Properties predicted by machine learning for possibly hypothetical materials.

| compound | symmetry | case | theory | phonon frequency below which 50% of the heat is carried [1/cm] |
|---|---|---|---|---|
| BaGeNd2O6 | R-3 | 300 K | ML-r2SCAN meta-GGA | 58 |